Compound	Space group	Functional	Cohesive energy E$_c$ including the spin-orbit interaction [eV per atom]
YHf$_2$Te$_4$	C2/m, no. 12	ML-r²SCAN+rVV10	4.84
Sc$_5$Ga$_3$S	P6$_3$/mcm, no. 193	ML-DFT (r2SCAN)	4.45
Ca$_2$PtMg$_2$	C2/m, no. 12	ML-DFT (r2SCAN)	3.08
Sr3Pt2Mg9	Immm	ML-DFT (r2SCAN)	2.54
Ag$_2$OsF$_6$	P$\bar{3}$1m, no. 162	ML-DFT (r2SCAN)	3.66
Tl$_2$NdAcSe$_4$	P3m1, no. 156	ML-r²SCAN+rVV10	4.32
La$_3$CrAl$_3$V$_2$	P$\bar{6}$2m, no. 189	ML-DFT (r2SCAN)	4.10
K$_3$TaB$_3$Ir$_2$O$_{15}$	P$\bar{1}$, no. 2	ML-DFT (r2SCAN)	5.51
ZrRhAu	I4mm, no. 107	ML-DFT (r2SCAN)	5.51
Sc$_3$ZrSb$_4$	Cmmm, no. 65	ML-r²SCAN+rVV10	4.72
CaZn$_2$TeO$_6$	R3, no. 146	ML-DFT (r2SCAN)	4.23
Nb$_8$Co$_2$PdSb$_4$	I$\bar{4}$2m, no. 121	ML-DFT (r2SCAN)	5.24